Machine-learning estimates, not calculations

Zr (10-10) (P6_3/mmc) on top of GdGaO3 (110) (Pnma) by ML-r²SCAN+rVV10 (remark: this method failed a lab check: work of separation) → work of separation 2.97 J/m²
Zr3Si (100) (P4_2/n) on top of BaO (100) (Fm-3m) by ML-r²SCAN+rVV10 (remark: this method failed a lab check: work of separation) → work of separation 1.74 J/m²